Estimates, from a fitted model

# ML-estimated formation enthalpy [eV/atom]; ML-estimated average atomic volume [Å³ per atom]; ML-estimated characteristic Debye temperature [K]; ML-estimated bulk modulus [GPa]; ML-estimated room-temperature thermal conductivity [W/(m K)]
Eu6La3O23Re2Ta, -3.17, 13.83, 360, 130, 2.51
TbS2, -1.97, 20.1, 316, 90, 2.42
AuSb4, -0.01, 27.8, 181, 56, 3.31
Cd16Si7, 0.04, 21.8, 249, 63, 13.3
Bi2Te0.21Se2.79, -0.28, 28.7, 176, 41, 0.87
Mg3H2Ge, -0.28, 15.28, 519, 49, 3.11
Ag3As, 0.03, 17.70, 195, 90, 20.9
Gd3Zn3N5, -1.04, 13.79, 389, 130, 3.56